Q: What does ML-r2SCAN+rVV10, quasi-harmonic to first order give for K$_2$Rb$_4$Ca$_3$Ga$_4$Bi$_2$ in P4/mbm?
A: The r²SCAN orientation-averaged coefficient of linear thermal expansion at 300 K is 27.7 10⁻⁶/K.

Q: What does ML-r2SCAN, quasi-harmonic to first order give for niobium oxynitride in P2$_1$/c?
A: The r²SCAN orientation-averaged coefficient of linear thermal expansion at 300 K is 5.2 10⁻⁶/K.

Task: estimate the ML-r2SCAN, quasi-harmonic to first order result for CrMgN$_2$ in R-3m.
Answer: r²SCAN orientation-averaged coefficient of linear thermal expansion at 300 K 8.2 10⁻⁶/K

Task: estimate the ML-r2SCAN, quasi-harmonic to first order result for Cu$_2$Mg$_7$O$_9$ in I4/mmm.
Answer: r²SCAN orientation-averaged coefficient of linear thermal expansion at 300 K 11.2 10⁻⁶/K

Task: estimate the ML-r2SCAN result for Gd$_5$Mo$_2$O$_{12}$ in C2/m.
Answer: mean linear CTE at 300 K 7.0 10⁻⁶/K

Task: estimate the ML-r2SCAN, quasi-harmonic to first order result for Gd$_3$Te$_4$ in I-43d.
Answer: r²SCAN orientation-averaged coefficient of linear thermal expansion at 300 K 19.0 10⁻⁶/K

Q: What does ML-r2SCAN give for Zn$_7$Zr(BO$_3$)$_6$ in R-3?
A: The mean linear CTE at 300 K is 5.3 10⁻⁶/K.

Q: What does ML-r2SCAN, quasi-harmonic to first order give for Sr5Zn in P4/mmm?
A: The r²SCAN orientation-averaged coefficient of linear thermal expansion at 300 K is 19.8 10⁻⁶/K.

Q: What does ML-r2SCAN give for Sr$_2$In$_2$IrAu in Fmmm?
A: The mean linear CTE at 300 K is 14.7 10⁻⁶/K.

Task: estimate the ML-r2SCAN, quasi-harmonic to first order result for Zr$_3$SnN in Cmcm.
Answer: r²SCAN orientation-averaged coefficient of linear thermal expansion at 300 K 7.6 10⁻⁶/K

Q: What does ML-r2SCAN, quasi-harmonic to first order give for Li$_8$TaAlN in I4/mmm?
A: The r²SCAN orientation-averaged coefficient of linear thermal expansion at 300 K is 26.5 10⁻⁶/K.

Q: What does ML-r2SCAN give for ThSc$_3$PaTi$_3$N$_8$ in Pm-3m?
A: The mean linear CTE at 300 K is 8.4 10⁻⁶/K.

Task: estimate the ML-r2SCAN result for CuGeSbSe in R3m.
Answer: mean linear CTE at 300 K 8.9 10⁻⁶/K

Task: estimate the ML-r2SCAN result for BaN2 in I4/mmm.
Answer: mean linear CTE at 300 K 18.4 10⁻⁶/K

Task: estimate the ML-r2SCAN, quasi-harmonic to first order result for SrTiO3 in R-3.
Answer: r²SCAN orientation-averaged coefficient of linear thermal expansion at 300 K 9.2 10⁻⁶/K

Q: What does ML-r2SCAN, quasi-harmonic to first order give for AgBi$_2$GeTe$_4$ in P2/m?
A: The r²SCAN orientation-averaged coefficient of linear thermal expansion at 300 K is 21.6 10⁻⁶/K.